amorphous HfO2 with an In3V metal gate by ML-DFT-r2SCAN (remark: a learned potential made the glass; this method failed a lab check) => effective workfunction Φ_eff 3.95 eV
amorphous HfO2 with an IrLu metal gate by ML-DFT-r2SCAN (remark: a learned potential made the glass; this method failed a lab check) => effective workfunction Φ_eff 3.56 eV